# Neural-network predictions (not calculations)

non-crystalline Sb0.69Se0.31 was studied in ML-HSE06 (remark: a learned potential made the glass), where its predicted Eg excluding tail states equals 1.3 eV. non-crystalline Si0.49Al0.26Mg0.25Ox was studied in ML-HSE06 (remark: a learned potential made the glass), where its predicted band gap including tail states equals 5.5 eV. amorphous Si43Al31Ta17Sc9 oxynitride with 6% N was studied in ML-r2SCAN (remark: a learned potential made the glass), where its predicted band gap including tail states equals 3.5 eV. non-crystalline magnesium silicon tantalum oxynitride (Mg0.45Si0.34Ta0.21O1.33N0.217) was studied in ML-r2SCAN (remark: a learned potential made the glass), where its predicted band gap including tail states equals 3.4 eV. amorphous As92Mg8 oxide was studied in ML-r2SCAN (remark: a learned potential made the glass), where its predicted band gap including tail states equals 3.2 eV. Within ML-HSE06, amorphous Te84Y9Sr7 oxide (remark: a learned potential made the glass) is found to have a predicted band gap including tail states of 3.5 eV. Within ML-r2SCAN, non-crystalline Sr0.66Al0.21Si0.13Ox (remark: a learned potential made the glass) is found to have a predicted band gap including tail states of 3.5 eV. Within ML-r2SCAN+D3, non-crystalline Se0.7Si0.15Sb0.15 (remark: a learned potential made the glass) is found to have a predicted Eg excluding tail states of 1.7 eV. amorphous Ge36Sb6Se58 was studied in ML-r2SCAN+D3 (remark: a learned potential made the glass), where its predicted Eg excluding tail states equals 1.6 eV. Within ML-r2SCAN+D3, amorphous Ge32Si7S61 (remark: a learned potential made the glass) is found to have a predicted Eg excluding tail states of 2.2 eV. Within ML-HSE06, non-crystalline S0.45Ge0.4Ga0.11Sb0.04 (remark: a learned potential made the glass) is found to have a predicted Eg excluding tail states of 1.9 eV. Within ML-r2SCAN+D3, non-crystalline Se0.46Te0.43Al0.11 (remark: a learned potential made the glass) is found to have a predicted Eg excluding tail states of 1.1 eV. amorphous Al62As38 oxynitride with 36% N was studied in ML-HSE06 (remark: a learned potential made the glass), where its predicted band gap including tail states equals 3.6 eV. non-crystalline Se0.78Si0.22 was studied in ML-r2SCAN+D3 (remark: a learned potential made the glass), where its predicted Eg excluding tail states equals 2.0 eV. Within ML-HSE06, non-crystalline Si0.78Ge0.14Ga0.08 (remark: a learned potential made the glass) is found to have a predicted Eg excluding tail states of 2.0 eV. Within ML-r2SCAN, amorphous Mg75Ga25 oxide (remark: a learned potential made the glass) is found to have a predicted band gap including tail states of 3.2 eV. non-crystalline Se0.62Mg0.18Te0.14Sb0.06 was studied in ML-r2SCAN+D3 (remark: a learned potential made the glass), where its predicted Eg excluding tail states equals 1.4 eV. non-crystalline Si0.49Al0.37Ta0.14Ox was studied in ML-r2SCAN (remark: a learned potential made the glass), where its predicted band gap including tail states equals 3.9 eV. non-crystalline Ge0.29Se0.27Te0.26Si0.18 was studied in ML-HSE06 (remark: a learned potential made the glass), where its predicted Eg excluding tail states equals 1.7 eV. non-crystalline silicon tantalum oxynitride (Si0.9Ta0.1O1.156N0.596) was studied in ML-HSE06 (remark: a learned potential made the glass), where its predicted band gap including tail states equals 3.5 eV. non-crystalline S0.85Si0.11Sb0.04 was studied in ML-r2SCAN+D3 (remark: a learned potential made the glass), where its predicted Eg excluding tail states equals 2.3 eV. non-crystalline Ga0.42Sr0.37Ti0.14Ta0.07Ox was studied in ML-HSE06 (remark: a learned potential made the glass), where its predicted band gap including tail states equals 4.7 eV. non-crystalline S0.76Si0.15As0.09 was studied in ML-HSE06 (remark: a learned potential made the glass), where its predicted Eg excluding tail states equals 3.3 eV. Within ML-r2SCAN+D3, non-crystalline Se0.47Sb0.36Si0.1Ge0.07 (remark: a learned potential made the glass) is found to have a predicted Eg excluding tail states of 1.4 eV.